Q: What does ML-r²SCAN give for SrTiSi (P-62m, hexagonal)?
A: The DOS at E_F with SOC is 0.38 per eV per atom.

Task: estimate the ML-r²SCAN result for BaPt2Zn4 (P42/mnm, tetragonal).
Answer: DOS at E_F with SOC 0.31 per eV per atom